Sr1 Te4 Y2 (Imma) by ML-r2SCAN+rVV10 -> energy offset between the first and second valence bands 0.005 eV
ordered Cs2Te0.25Se0.75 (I4/mmm) by ML-r2SCAN+rVV10 -> energy offset between the first and second valence bands 0.000 eV
K4SiO4 (potassium orthosilicate) (P21/c) by ML-DFT-r2SCAN -> energy offset between the first and second valence bands 0.000 eV
Ni2 Pt1 Rb2 S4 (Fmmm) by ML-DFT-r2SCAN -> energy offset between the first and second valence bands 0.115 eV
Sr2Ta2AsNO4 (Pmn21) by ML-DFT-r2SCAN -> energy offset between the first and second valence bands 0.106 eV
Br1 La1 O4 W1 (Pc) by ML-DFT-r2SCAN -> energy offset between the first and second valence bands 0.200 eV
Ba2Zn2O2TeS (P63mc) by ML-DFT-r2SCAN -> energy offset between the first and second valence bands 0.002 eV
YGaTe3 (Ama2) by ML-r2SCAN+rVV10 -> energy offset between the first and second valence bands 0.099 eV
Bi2 O10 Te2 W1 (C2/c) by ML-DFT-r2SCAN -> energy offset between the first and second valence bands 0.052 eV
Ca4 S1 Sb2 (I-42d) by ML-r2SCAN+rVV10 -> energy offset between the first and second valence bands 0.003 eV
Br4 I2 K2 Te1 (I4/mmm) by ML-r2SCAN+rVV10 -> energy offset between the first and second valence bands 0.543 eV
CaCoF4 (I4/mcm) by ML-DFT-r2SCAN -> energy offset between the first and second valence bands 0.002 eV
B1 Ba1 S4 Y1 (P21/m) by ML-DFT-r2SCAN -> energy offset between the first and second valence bands 0.367 eV
C2 F2 O6 Pb2 Ra1 (R-3m) by ML-r2SCAN+rVV10 -> energy offset between the first and second valence bands 0.010 eV
ZnMoO3F2 (Cmcm) by ML-DFT-r2SCAN -> energy offset between the first and second valence bands 0.008 eV
Li1 Nb1 O5 Ti1 (I4/m) by ML-DFT-r2SCAN -> energy offset between the first and second valence bands 0.055 eV